Rough figures, taken from calculations and perturbed at random.

When YZn on Si(110) (remark: this method failed its lab check) is treated with approximate r2SCAN with HSE06 band edges, the electron barrier is about 0.6 eV.
At the approximate r2SCAN with HSE06 band edges level, the electron barrier for ScSi/Si(110), with H segregation (remark: this method failed its lab check) is 0.1 eV.
We consider the cubic Nb(110)/monoclinic MgWO₄(010) contact (remark: this method failed a lab check: a barrier's change between two metals on one substrate), for which the approximate r2SCAN+rVV10 with HSE06 band edges electron barrier is about 0.64 eV.
The approximate r2SCAN+rVV10 with HSE06 band edges value of the electron barrier for W(110) on an Al₂O₃(11−20) (corundum structure) substrate is about 3.10 eV.
Turning to the Nb₀.₉Hf₀.₁O₂.₁N₀.₂₃/InAs heterojunction (remark: a learned potential made the glass; this method failed its lab check), the approximate r2SCAN with hybrid band edges electron barrier amounts to about 1.5 eV.
